Machine-learning estimates, not calculations

Crystal  Space group  System  Method  Remark  Result
gallium(III) antimonide  -  Mo–Mg defect pair (Mo(Ga)–Mg(Ga))  ML-estimated hybrid DFT (HSE06)  -  pairing energy for Mg(Ga)⁻ + Mo(Ga)⁺ → (Mg(Ga)–Mo(Ga))⁰ (energy cost of separating the pair) 0.23 eV
gallium(III) arsenide  -  F–Cu defect pair (Fᵢ–Cu(Ga))  ML-predicted hybrid DFT (HSE06)  -  pairing energy for Cu(Ga)⁻ + Fᵢ⁻ → (Cu(Ga)–Fᵢ)²⁻ (energy cost of separating the pair) -0.06 eV
tetragonal zirconium oxide  P4₂/nmc, no. 137  interstitial N diffusion, -1 charge state  ML-estimated DFT (r2SCAN)  -  migration barrier 1.14 eV
polar orthorhombic hafnium dioxide  Pca2₁, no. 29  Fe–C defect pair (Feᵢ–C(O))  surrogate hybrid DFT (HSE06)  -  pairing energy for neutral defects (energy cost of separating the pair) 2.47 eV
elemental silicon  -  vanadium at an interstitial site next to Cu at an interstitial site  estimated hybrid DFT (HSE06)  -  pairing energy for Cuᵢ⁰ + vanadiumᵢ⁰ → (Cuᵢ–vanadiumᵢ)⁰ (energy cost of separating the pair) 0.93 eV
HfZrO4  Pc  Be on Hf's site next to P on O's site, an ordered alloy  ML-predicted hybrid DFT (HSE06)  -  pairing energy for Be(Hf)²⁻ + P(O)⁻ → (Be(Hf)–P(O))³⁻ (energy cost of separating the pair) 0.38 eV
4H-carborundum  P6₃mc, no. 186  diffusion of Si-site Nb via Si vacancies, +1 charge state  surrogate DFT (r2SCAN)  -  migration barrier 5.7 eV
hexagonal lanthanum(III) oxide  P-3m1, no. 164  O–Ta defect pair (Oᵢ–Ta(La))  surrogate hybrid DFT (HSE06)  shallow levels aren't counted  (2+/0) thermodynamic transition level above the valence band edge 1.81 eV
wurtzite AlN  P63mc  C on N's site next to interstitial Cr  estimated hybrid DFT (HSE06)  -  pairing energy for C(N)⁻ + Crᵢ²⁺ → (C(N)–Crᵢ)⁺ (energy cost of separating the pair) 2.36 eV
C  Fd-3m  As on C's site next to Cl on C's site  ML-predicted hybrid DFT (HSE06)  -  pairing energy for As(C)⁰ + Cl(C)⁻ → (As(C)–Cl(C))⁻ (energy cost of separating the pair) 4.67 eV
corundum aluminium oxide  R-3c, no. 167  interstitial Co diffusion, neutral  ML-DFT (r2SCAN)  -  migration barrier 1.77 eV
gallium(III) nitride  -  interstitial Zn diffusion, neutral  ML-estimated DFT (r2SCAN)  -  migration barrier 0.67 eV
beta-Ga2O3  C2/m  As on Ga's site next to interstitial H  surrogate hybrid DFT (HSE06)  shallow levels aren't counted  (3+/+) thermodynamic transition level above the valence band edge 2.36 eV
HfSiO4  I41/amd  F on O's site next to Zr on Si's site  ML-estimated hybrid DFT (HSE06)  shallow levels aren't counted  (2+/+) thermodynamic transition level above the valence band edge 0.03 eV
rutile germanium oxide  -  C–Be defect pair (C(Ge)–Be(Ge))  ML-estimated hybrid DFT (HSE06)  -  pairing energy for Be(Ge)⁰ + C(Ge)⁰ → (Be(Ge)–C(Ge))⁰ (energy cost of separating the pair) 1.01 eV
h-BN  P63/mmc  Be on B's site next to P on N's site  surrogate hybrid DFT (HSE06)  shallow levels aren't counted  (0/-) thermodynamic transition level above the valence band edge 2.49 eV
orthorhombic disilicon dinitride oxide  Cmc2₁, no. 36  interstitial Ba diffusion, +2 charge state  ML-DFT (r2SCAN)  -  migration barrier 1.39 eV
MgO  Fm-3m  Sc on Mg's site next to interstitial H  estimated hybrid DFT (HSE06)  -  pairing energy for neutral defects (energy cost of separating the pair) 3.23 eV
zinc-blende AlAs  F-43m  interstitial Cu next to interstitial Mn  surrogate hybrid DFT (HSE06)  -  pairing energy for Cuᵢ⁰ + Mnᵢ⁰ → (Cuᵢ–Mnᵢ)⁰ (energy cost of separating the pair) 0.83 eV
2H-MoS2  P63/mmc  Be on Mo's site next to interstitial Li  ML-predicted hybrid DFT (HSE06)  -  pairing energy for Fermi level in the middle of the gap (energy cost of separating the pair) 1.27 eV
diamond-cubic Ge  Fd-3m  Ag on Ge's site next to interstitial F  ML-hybrid DFT (HSE06)  -  pairing energy for neutral defects (energy cost of separating the pair) 0.86 eV
2H-tungsten(IV) selenide  -  N–Be defect pair (Nᵢ–Beᵢ)  ML-estimated hybrid DFT (HSE06)  -  pairing energy for Beᵢ⁺ + Nᵢ⁻ → (Beᵢ–Nᵢ)⁰ (energy cost of separating the pair) 1.54 eV
zinc(II) oxide  -  Sn–I defect pair (Sn(Zn)–I(O))  ML-hybrid DFT (HSE06)  -  pairing energy for neutral defects (energy cost of separating the pair) -0.36 eV
α-quartz SiO2  P3221  N on O's site next to interstitial O  ML-predicted hybrid DFT (HSE06)  shallow levels aren't counted  (-/3-) thermodynamic transition level above the valence band edge 6.1 eV